Output of a DFT surrogate for real and hypothetical materials (not calculations):

When Na2SnCl6 (space group No. 14) is calculated with ML-r²SCAN+rVV10 and r²SCAN, the stabilisation energy of the electron polaron is 108 meV.

We ran ML-r²SCAN+rVV10 on Sr2MgN2 (space group No. 36) (at 300 K) and found that its phononic part of the thermal conductivity is 4.8 W/mK.

We ran ML-r²SCAN on Ca2VMo2 (space group No. 127) and found that its density of electronic states at εF is 0.623 per eV per atom.

When Y4Ni3Pt (space group No. 25) is calculated with ML-r²SCAN, the Debye temperature (ΘD) is 223 K.